ML-DFT-r2SCAN gives orthorhombic Ag<sub>5</sub>AuGa<sub>2</sub> in Immm, no. 71 an estimated band gap of 0.00 eV. ML-r2SCAN+rVV10 predicts that non-crystalline Y<sub>2</sub>O<sub>3</sub>-Nb<sub>2</sub>O<sub>5</sub>-BaO (molar ratio 64.4:27.9:7.7) (remark: a learned potential made the glass) has a formation energy of -3.57 eV/atom. ML-r2SCAN, quasi-harmonic to first order predicts that tetragonal LaAu<sub>2</sub>F<sub>8</sub> in I422, no. 97 has a mean linear thermal expansion at 300 K by r2SCAN of 16.0 10⁻⁶/K. ML-r2SCAN+rVV10 gives non-crystalline Al<sub>2</sub>O<sub>3</sub>-Nb<sub>2</sub>O<sub>5</sub> (molar ratio 68:32) (remark: a learned potential made the glass) a formation energy of -3.07 eV/atom. ML-r2SCAN+U gives triclinic SrCaNbSnO<sub>6</sub> in P1, no. 1 a mean electron effective mass of 1.65 electron masses. ML-RPBE gives the (101) surface of YGeSn in Pnma an adsorption energy of OH by RPBE of -1.29 eV. ML-DFT-r2SCAN gives triclinic K<sub>2</sub>ZrSc<sub>2</sub>Te<sub>2</sub>S<sub>4</sub> in P-1, no. 2 a mean lattice thermal conductivity with one isotope of each element at 300 K by the Boltzmann equation in r2SCAN of 1.73 W/(m K). ML-r2SCAN+rVV10 gives a-B0.35Si0.33Al0.32O1.13N0.357 (remark: a learned potential made the glass) a formation energy of -2.39 eV/atom. ML-DFT-HSE06 gives cubic Y<sub>3</sub>In<sub>3</sub>Si<sub>2</sub>O<sub>10</sub> in Fd-3m, no. 227 an estimated band gap of 1.68 eV. ML-DFT-r2SCAN gives the orthorhombic AgMgVS<sub>4</sub> (100) surface in Pnma, no. 62 (from the bulk band edges) an ionization potential of 6.50 eV. ML-r2SCAN with HSE06 band edges gives I on O's site in PtP2O6 in Pmna (remark: further charges may be stable) a transition level above valence band (0/-1) of 2.51 eV. ML-r2SCAN+D3 predicts that non-crystalline S<sub>80</sub>As<sub>12</sub>Ga<sub>8</sub> (remark: a learned potential made the glass) has an estimated gap without tail states of 1.88 eV. ML-r2SCAN+rVV10 with HSE06 band edges gives palladium(001) on top of yttrium orthosilicate (−111) an electron barrier of 3.60 eV. ML-r2SCAN+U gives monoclinic Mn<sub>3</sub>Cu<sub>4</sub>Ni<sub>2</sub>O<sub>12</sub> in C2/m, no. 12 a shear modulus of 77 GPa. ML-r2SCAN+U predicts that tetragonal Ho<sub>8</sub>Cr<sub>7</sub>TaO<sub>32</sub> in I-42m, no. 121 has a hole mass of 8.9 m_e. ML-r2SCAN+rVV10 predicts that monoclinic Tl<sub>2</sub>ZrI<sub>2</sub>Br<sub>4</sub> in C2/m, no. 12 has an estimated band gap of 2.43 eV. ML-r2SCAN+rVV10 gives Na(110) on TiO2(100) (rutile structure) (remark: this method failed a lab check) a work of separation of 1.05 J/m². ML-r2SCAN+rVV10 with HSE06 band edges predicts that the monoclinic CuNbO<sub>3</sub>(021)/cubic indium phosphide (110) heterojunction has a valence offset (film less substrate) of -0.67 eV. ML-DFT-r2SCAN predicts that Sr12La3AlCu3 in Im-3 has a plasma frequency of 1.31 eV. ML-r2SCAN+rVV10 predicts that non-crystalline TiO<sub>2</sub>-Sc<sub>2</sub>O<sub>3</sub>-Nb<sub>2</sub>O<sub>5</sub> (molar ratio 66.7:20.7:12.7) (remark: a learned potential made the glass) has a formation energy of -3.36 eV/atom. an ML model of a learned potential gives non-crystalline TiO<sub>2</sub>-MgO-Sc<sub>2</sub>O<sub>3</sub> (molar ratio 47.2:40.4:12.4) a density of 3.92 g/cm³. ML-r2SCAN+rVV10 predicts that tetragonal Si<sub>3</sub>Ge(112) [diamond structure (110)] on top of hexagonal tungsten disulfide (0001) (remark: this method failed a lab check) has a work of separation of 0.28 J/m². ML-DFT-r2SCAN gives orthorhombic BaTe<sub>2</sub>O<sub>6</sub> in Cmcm, no. 63 a mean linear thermal expansion at 300 K of 13.1 ppm/K. ML-DFT-r2SCAN predicts that the cubic Sr<sub>3</sub>GeO (110) surface in Pm-3m, no. 221 has a surface energy of 0.70 J/m².